Surrogate-model predictions

{"formula": "3C-SiC", "case": "P_{Si}–K_{Si} center", "xc": "ML-DFT-HSE06", "association energy for K_{Si} (q = -1) + P_{Si} (q = +1) ⇌ (K_{Si}-P_{Si}) (q = 0) (positive = bound) [eV]": 0.95}
{"formula": "tetragonal ZrSiO4", "sg": "#141", "case": "Se_{O}–La_{Zr} center", "xc": "estimated DFT-HSE06", "association energy for Fermi energy at the valence band edge (positive = bound) [eV]": 1.44}
{"formula": "alpha-Al2O3", "case": "O_{i}–Sc_{Al} center", "xc": "surrogate DFT-HSE06", "association energy for Fermi energy at the conduction band edge (positive = bound) [eV]": 0.68}
{"formula": "AlN", "case": "Lu_{Al}–Li_{Al} center", "xc": "ML-estimated DFT-HSE06", "association energy for neutral pair from neutral constituents (positive = bound) [eV]": 0.32}
{"formula": "zinc-blende GaAs", "sg": "F-43m", "case": "Fe on Ga's site next to In on Ga's site", "xc": "estimated DFT-HSE06", "association energy for Fe_{Ga} (q = 0) + In_{Ga} (q = 0) ⇌ (Fe_{Ga}-In_{Ga}) (q = 0) (positive = bound) [eV]": 0.04}
{"formula": "zinc blende ZnS", "case": "O_{i}–Ag_{Zn} center", "xc": "ML-predicted DFT-HSE06", "association energy for Ag_{Zn} (q = 0) + O_{i} (q = +1) ⇌ (Ag_{Zn}-O_{i}) (q = +1) (positive = bound) [eV]": 0.47}
{"formula": "polar orthorhombic HfO2", "sg": "#29", "case": "W_{Hf}–Ti_{Hf} center", "xc": "ML-predicted DFT-HSE06", "association energy for Fermi energy at the conduction band edge (positive = bound) [eV]": -1.3}
{"formula": "tungstenite (WS2)", "sg": "#194", "case": "Si_{W}–F_{S} center", "xc": "surrogate DFT-HSE06", "association energy for F_{S} (q = +1) + Si_{W} (q = -1) ⇌ (F_{S}-Si_{W}) (q = 0) (positive = bound) [eV]": 1.28}
{"formula": "Ge", "case": "Cu_{i}–C_{Ge} center", "xc": "estimated DFT-HSE06", "association energy for neutral pair from neutral constituents (positive = bound) [eV]": 0.03}
{"formula": "GaN", "case": "vanadium at an interstitial site adjacent to Al incorporated on the Ga sublattice", "xc": "ML-predicted DFT-HSE06", "association energy for Al_{Ga} (q = 0) + vanadium_{i} (q = +2) ⇌ (Al_{Ga}-vanadium_{i}) (q = +2) (positive = bound) [eV]": 0.02}
{"formula": "m-ZrO2", "case": "F_{i}–As_{Zr} center", "xc": "estimated DFT-HSE06", "association energy for As_{Zr} (q = -1) + F_{i} (q = -1) ⇌ (As_{Zr}-F_{i}) (q = -2) (positive = bound) [eV]": 0.15}
{"formula": "alpha-quartz SiO2", "sg": "P3221", "case": "P on Si's site next to interstitial K", "xc": "ML-predicted DFT-HSE06", "association energy for Fermi energy at the conduction band edge (positive = bound) [eV]": 0.51}
{"formula": "Si", "case": "C_{Si}–Ag_{Si} center", "xc": "ML-predicted DFT-HSE06", "association energy for neutral pair from neutral constituents (positive = bound) [eV]": 0.77}
{"formula": "beta-Si3N4", "sg": "P63/m", "case": "Ca on Si's site next to Ti on Si's site", "xc": "ML-predicted DFT-HSE06", "association energy for Ca_{Si} (q = -2) + Ti_{Si} (q = -1) ⇌ (Ca_{Si}-Ti_{Si}) (q = -3) (positive = bound) [eV]": -1.03}
{"formula": "cubic C", "sg": "#227", "case": "Co_{i}–Bi_{C} center", "xc": "ML-predicted DFT-HSE06", "association energy for Fermi energy at the conduction band edge (positive = bound) [eV]": 1.29}
{"formula": "InP", "case": "C_{i}–Na_{In} center", "xc": "ML-estimated DFT-HSE06", "association energy for Na_{In} (q = -2) + C_{i} (q = +1) ⇌ (Na_{In}-C_{i}) (q = -1) (positive = bound) [eV]": 1.34}
{"formula": "rutile TiO2", "case": "Sn_{Ti}–Ge_{Ti} center", "xc": "ML-DFT-HSE06", "association energy for Ge_{Ti} (q = 0) + Sn_{Ti} (q = 0) ⇌ (Ge_{Ti}-Sn_{Ti}) (q = 0) (positive = bound) [eV]": -0.09}
{"formula": "h-BN", "case": "Sr_{B}–Mg_{B} center", "xc": "ML-estimated DFT-HSE06", "association energy for Mg_{B} (q = -1) + Sr_{B} (q = -1) ⇌ (Mg_{B}-Sr_{B}) (q = -2) (positive = bound) [eV]": -0.08}
{"formula": "bixbyite In2O3", "sg": "#206", "case": "Be_{i}–I_{O} center", "xc": "ML-predicted DFT-HSE06", "association energy for Fermi energy at the conduction band edge (positive = bound) [eV]": -0.41}
{"formula": "GaP", "case": "V_{Ga}–Be_{Ga} center", "xc": "surrogate DFT-HSE06", "association energy for Fermi energy at the valence band edge (positive = bound) [eV]": 0.8}